rhombohedral ZnAlSbSe (R3m) | ML-r2SCAN+rVV10 | predicted lowest direct bandgap including spin-orbit interaction: 0.70 eV
monoclinic KZnI2Br (Cm) | ML-HSE06 | predicted lowest direct bandgap including spin-orbit interaction: 3.96 eV
UAsCl3 (P-1) | ML-r2SCAN+rVV10 | predicted lowest direct bandgap including spin-orbit interaction: 0.61 eV
triclinic CuSnCl3 (P1) | ML-r2SCAN+rVV10 | predicted lowest direct bandgap including spin-orbit interaction: 2.14 eV
Ba3SnTe4 (P4/mmm) | ML-r2SCAN+rVV10 | predicted lowest direct bandgap including spin-orbit interaction: 0.99 eV
orthorhombic Ca2ScAlTe5 (Cmc2_1) | ML-HSE06 | predicted lowest direct bandgap including spin-orbit interaction: 1.50 eV
monoclinic BaSrTaN3 (C2/c) | ML-HSE06 | predicted lowest direct bandgap including spin-orbit interaction: 2.76 eV
triclinic Mg2BaBr6 (P1) | ML-HSE06 | predicted lowest direct bandgap including spin-orbit interaction: 5.37 eV
Ba3La3As5O18 (P21/c) | ML-HSE06 | predicted lowest direct bandgap including spin-orbit interaction: 5.50 eV
monoclinic Ba4HfN4 (Pc) | ML-r2SCAN | predicted lowest direct bandgap including spin-orbit interaction: 1.51 eV
tetragonal BaNaOsO4 (I-4) | ML-HSE06 | predicted lowest direct bandgap including spin-orbit interaction: 1.95 eV
rhombohedral KDySe2 (R-3m) | ML-HSE06 (remark: 4f levels left out) | predicted lowest direct bandgap including spin-orbit interaction: 3.47 eV
lead bromapatite (Pb5(PO4)3Br) | ML-r2SCAN | predicted lowest direct bandgap including spin-orbit interaction: 3.37 eV
monoclinic AgMgAlS3 (Cc) | ML-r2SCAN+rVV10 | predicted lowest direct bandgap including spin-orbit interaction: 2.69 eV
orthorhombic BaO7Cl2 (Pnma) | ML-r2SCAN+rVV10 | predicted lowest direct bandgap including spin-orbit interaction: 3.36 eV
monoclinic NaTe2IO6 (P2_1/c) | ML-r2SCAN | predicted lowest direct bandgap including spin-orbit interaction: 2.76 eV
rhombohedral Ca3GaRhO6 (R-3c) | ML-GW (G0W0 from r2SCAN) | predicted lowest direct bandgap including spin-orbit interaction: 4.27 eV
triclinic S10H16Br3HgO (P-1) | ML-r2SCAN+rVV10 | predicted lowest direct bandgap including spin-orbit interaction: 2.49 eV
monoclinic Rb6Cl5H (C2/m) | ML-HSE06 | predicted lowest direct bandgap including spin-orbit interaction: 5.16 eV
H12AuC16I3N3 (P-1) | ML-r2SCAN+rVV10 | predicted lowest direct bandgap including spin-orbit interaction: 0.75 eV
Tl2AuTaTe4 (Fddd) | ML-r2SCAN+rVV10 | predicted lowest direct bandgap including spin-orbit interaction: 1.13 eV
orthorhombic RbHg2AlS4 (I222) | ML-r2SCAN+rVV10 | predicted lowest direct bandgap including spin-orbit interaction: 2.40 eV
rhombohedral Pb4CdSe5 (R-3m) | ML-r2SCAN+rVV10 | predicted lowest direct bandgap including spin-orbit interaction: 0.19 eV
trigonal Rb2Ac2Te3Se (P3m1) | ML-HSE06 | predicted lowest direct bandgap including spin-orbit interaction: 2.52 eV
triclinic rhodium oxyhydroxide (P-1) | ML-HSE06 | predicted lowest direct bandgap including spin-orbit interaction: 2.96 eV
NaKLi2Te2 (P4mm) | ML-r2SCAN+rVV10 | predicted lowest direct bandgap including spin-orbit interaction: 2.71 eV
orthorhombic K4Au2AlP (Amm2) | ML-HSE06 | predicted lowest direct bandgap including spin-orbit interaction: 1.20 eV
monoclinic HgBrF5 (C2/c) | ML-HSE06 | predicted lowest direct bandgap including spin-orbit interaction: 3.78 eV
hexagonal CdInPTe (P6_5) | ML-r2SCAN+rVV10 | predicted lowest direct bandgap including spin-orbit interaction: 0.66 eV
tetragonal Mg4TeSe3 (P4/mmm) | ML-HSE06 | predicted lowest direct bandgap including spin-orbit interaction: 1.68 eV
tetragonal Cs2SiBrCl3 (I4mm) | ML-HSE06 | predicted lowest direct bandgap including spin-orbit interaction: 2.29 eV
tetragonal Sr3SnGe2Te6S8 (P-4) | ML-HSE06 | predicted lowest direct bandgap including spin-orbit interaction: 1.53 eV